Surrogate-model predictions

We ran ML-estimated r2SCAN+rVV10 on the AuSn (10-11)/FePt (001) interface and found that its interfacial work of separation is 3.3 J/m^2.
We ran ML-estimated r2SCAN+rVV10 on Pnma Ir2Si(001) on F-43m ScPtSb(110) (remark: this method failed a lab check: work of separation) and found that its interfacial work of separation is 2.7 J/m^2.
We ran ML-estimated r2SCAN+rVV10 on the Nb₃Se₄ (11-20)/RbHoO₂ (0001) interface (remark: this method failed a lab check: work of separation) and found that its interfacial work of separation is 0.5 J/m^2.
We ran ML-estimated r2SCAN+rVV10 on P63/mmc NiSb(10-10) on Pm-3m HfRu(100) and found that its interfacial work of separation is 2.9 J/m^2.
We ran ML-estimated r2SCAN+rVV10 on the Ti₂GaC (0001)/KO (111) interface (remark: this method failed a lab check: work of separation) and found that its interfacial work of separation is 0.5 J/m^2.
We ran ML-estimated r2SCAN+rVV10 on I-43m Pd16S7(110) on Fd-3m YRh2(110) and found that its interfacial work of separation is 3.4 J/m^2.
When the NiSi (111)/ZnTe (100) interface is calculated with ML-estimated r2SCAN+rVV10 (remark: this method failed a lab check: work of separation), the interfacial work of separation is 1.4 J/m^2.
We ran ML-estimated r2SCAN+rVV10 on Im-3m Ta(100) on P212121 Ag2SiO3(001) (remark: this method failed a lab check: work of separation) and found that its interfacial work of separation is 3.4 J/m^2.
When R-3m Sb(0001) on Fm-3m BaO(100) is calculated with ML-estimated r2SCAN+rVV10 (remark: this method failed a lab check: work of separation), the interfacial work of separation is 0.4 J/m^2.
When the Zn₂SnO₄ (001) [spinel (100)]/BaCeO₃ (010) interface is calculated with ML-estimated r2SCAN+rVV10, the interfacial work of separation is 1.8 J/m^2.
When Pm-3m YMg(100) on I-42d CuInS2(110) is calculated with ML-estimated r2SCAN+rVV10 (remark: this method failed a lab check: work of separation), the interfacial work of separation is 2.7 J/m^2.
We ran ML-estimated r2SCAN+rVV10 on the TiGe₂ (010)/Li₃P (10-10) interface (remark: this method failed a lab check: work of separation) and found that its interfacial work of separation is 0.9 J/m^2.
When the BaAg₂ (011)/PtGe₂ (010) interface is calculated with ML-estimated r2SCAN+rVV10, the interfacial work of separation is 1.5 J/m^2.
When the RbNdO₂ (10-14)/GdGaO₃ (001) interface is calculated with ML-estimated r2SCAN+rVV10, the interfacial work of separation is 1.2 J/m^2.
We ran ML-estimated r2SCAN+rVV10 on P-1 Ca2V2O7(101) on Fm-3m Rb2SnCl6(100) and found that its interfacial work of separation is 0.6 J/m^2.
We ran ML-estimated r2SCAN+rVV10 on the Co₂B (211)/CdSnP₂ (101) interface (remark: this method failed a lab check: work of separation) and found that its interfacial work of separation is 2.2 J/m^2.